# Estimates from a network trained on simulations

WRu3Ba12O28 in P-1, no. 2 by ML-r2SCAN meta-GGA → static relative permittivity 27.7
Sr6CaHfB6O18 in C2/m, no. 12 by ML-r2SCAN+rVV10 → static relative permittivity 11.5
TiMg3SrN4 in Cm, no. 8 by ML-r2SCANh → static relative permittivity 15.2
Ba3ZnIrO6 in C2/c by ML-PBEsol+U → static relative permittivity 19.1
CePb(BO3)2 in R-3 by ML-r2SCAN meta-GGA → static relative permittivity 25.2
La3S4O16F in P21/m, no. 11 by ML-r2SCAN meta-GGA → static relative permittivity 9.4
AlNa3P2 in Ibam, no. 72 by ML-r2SCAN meta-GGA → static relative permittivity 14.6
AgBaTeF in R-3m, no. 166 by ML-r2SCAN+rVV10 and HSE06 → static relative permittivity 11.9